Estimates for ideal, clean interfaces

Formula, Method, Remark, Work of separation [J/m²]
Pmmn Cu3Ge(001) on Fm-3m HfN(100), surrogate r2SCAN+rVV10, -, 2.17
orthorhombic CsCuO (110)/cubic ZnGa₂O₄ (111) junction, surrogate r2SCAN+rVV10, -, 1.7
cubic Fe (110)/rhombohedral NaTmS₂ (10-14) junction, surrogate r2SCAN+rVV10, this method failed a lab check: work of separation, 1.71
tetragonal MoO₂ (101)/L12 CuAu₃ (111) junction, surrogate r2SCAN+rVV10, -, 1.87
SrMoO₃ (110) (cubic perovskite type)/Al (111) interface, surrogate r2SCAN+rVV10, "this method has passed no lab check, and failed one on pairs that react", 1.67
cubic Laves phase YNi₂ (100)/orthorhombic Ru₅Si₃ (010) junction, surrogate r2SCAN+rVV10, -, 3.82
α-Pt₂Si (100)/triclinic Nb₂Se₉ (001) junction, surrogate r2SCAN+rVV10, this method failed a lab check: work of separation, 1.04
P63/mmc Nb4AlC3(0001) on P63/mmc C(0001), surrogate r2SCAN+rVV10, -, 1.21
L12 Ni₃Si (110)/ferroelectric orthorhombic HfO₂ (100) junction, surrogate r2SCAN+rVV10, this method failed a lab check: work of separation, 1.91
Im-3m Nb(100) on I41md NbP(001), surrogate r2SCAN+rVV10, -, 6.1
hexagonal SrAg₅ (10-10)/cubic MgPd (100) junction, surrogate r2SCAN+rVV10, -, 2.37
cubic V₃Sn (110)/B2 VTc (110) junction, surrogate r2SCAN+rVV10, -, 5.31
hexagonal WC (10-10)/orthorhombic SrSnO₃ (010) junction, surrogate r2SCAN+rVV10, this method failed a lab check: work of separation, 2.01
zinc-blende ZnTe (110)/rhombohedral GeSb₂Te₄ (0001) junction, surrogate r2SCAN+rVV10, -, 0.2
I4/mmm WSi2(101) on P4/nmm TaMoN(001), surrogate r2SCAN+rVV10, -, 1.85
P-AuBr (001)/orthorhombic Sr₃Sn₂O₇ (100) junction, surrogate r2SCAN+rVV10, -, 0.35
rocksaline MgMoN₂ (10-10)/tetragonal BiOCl (001) junction, surrogate r2SCAN+rVV10, -, 0.66
hexagonal NbSi₂ (0001)/cubic LuMg (110) junction, surrogate r2SCAN+rVV10, -, 2.9
body-centered tetragonal In (110)/AlB2-type ThNi₂ (10-10) junction, surrogate r2SCAN+rVV10, -, 3.19
AlF₃ (10−10) (rhombohedral trifluoride type)/Bi (0001) interface, surrogate r2SCAN+rVV10, this method failed a lab check: a work of adhesion's change between two substrates, 0.17
hexagonal WC (11-20)/hexagonal BN (0001) junction, surrogate r2SCAN+rVV10, this method failed a lab check: work of separation, 0.65
orthorhombic CoB (001)/cubic TiN (100) junction, surrogate r2SCAN+rVV10, -, 2.64
fcc Au (110)/tetragonal HgCdTe₂ (112) [zincblende (110)] junction, surrogate r2SCAN+rVV10, this method failed a lab check: work of separation, 1.08
orthorhombic Zr₃AlN (001)/tetragonal Cu₂CdSiTe₄ (103) junction, surrogate r2SCAN+rVV10, this method failed a lab check: work of separation, 2.18